# A fitted model's guesses for materials that may not exist (not first-principles results)

[ML-r2SCAN+rVV10] Sr2ScAlTe5 (Cmc21): predicted bandgap energy = 1.29 eV
[ML-DFT (r2SCAN)] Ge6PdPt2Au (F-43m, No. 216): predicted bandgap energy = 0.00 eV
[ML-DFT (r2SCAN)] BaAgAl (R-3, No. 148): ΔEf = -0.26 eV atom⁻¹
[ML-r2SCAN+rVV10 with HSE06 band edges] K2O(111) [Fm-3m] on top of ZrSe2(0001) [P-3m1]: VBM of K2O relative to ZrSe2 = 0.01 eV
[ML-DFT (r2SCAN)] (0001)-oriented Rh3Fe5Co surface (P-3m1, No. 164): specific surface energy = 2.39 J m⁻²
[ML-r2SCAN+rVV10] Sr3Si2P4 (C2/c), temperature: 300: lattice contribution to the thermal conductivity at 300 K (directional average, single isotope per element, r2SCAN + BTE) = 4.0 W/(m·K)
[ML-r2SCAN+U] NiRuSbO6 (P-31c): CBM effective mass = 3.5 m₀
[ML-DFT (r2SCAN)] Pb3Ag/amorphous ZrO2 gate stack (remark: a learned potential made the glass; this method failed a lab check): eWF = 4.10 eV
[ML-DFT (r2SCAN)] Ba3TiO5 (P4/mmm): CBM effective mass = 1.02 m₀
[ML-RPBE] FeSc6Ga3 (P21/m), (10-2) surface: H adsorption energy (RPBE) = -1.05 eV
[ML-DFT (r2SCAN)] In3NbO (Pm-3m, No. 221): plasma energy ħω_p = 4.21 eV
[ML-RPBE] LiCu2PSe4 (I-42m), (102) surface: H adsorption energy (RPBE) = -0.29 eV
[ML-r2SCAN+rVV10] amorphous Nb52Mo48 oxide (remark: a learned potential made the glass): density (d) = 4.25 g/cm^3
[ML-DFT (r2SCAN)] amorphous SiO2/HfO2 with an oxide layer of 50% Ce and 50% Ta (remark: a learned potential made the glass; this method failed a lab check; the HfO2 is largely crystalline): Vt shift = -0.438 V
[ML-RPBE] (11-20)-oriented VMnGaC surface (P-3m1, No. 164): H adsorption energy (RPBE) = -0.42 eV
[ML-r2SCAN+rVV10] Ag4SiTe5 (I4): shear modulus = 19.6 GPa